{"formula": "AsGeSe", "sg": "Pnna", "case": "P dopant on a Se site (P(Se)), at the allowed chemical potentials that minimize its formation energy", "xc": "ML-r2SCAN+rVV10 with HSE06 band edges", "remark": "further charges may be stable", "E_form (EF at midgap) [eV]": 0.94}
{"formula": "GaAs0.3125Sb0.6875/GaAs0.25Sb0.75 on InP(110)", "xc": "ML-HSE06+SOC", "remark": "this method failed a lab check", "band offset VBM(first layer) − VBM(second layer) [eV]": -0.07}
{"formula": "cubic V3Sb(111) on a cubic HfO2(110) substrate", "xc": "ML-r2SCAN+rVV10", "remark": "this method failed a lab check", "interface separation energy [J m⁻²]": 2.80}
{"formula": "tetragonal Pt3Ge(101) on a rhombohedral GeSb2Te4(0001) substrate", "xc": "ML-r2SCAN+rVV10", "remark": "this method failed a lab check", "interface separation energy [J m⁻²]": 1.13}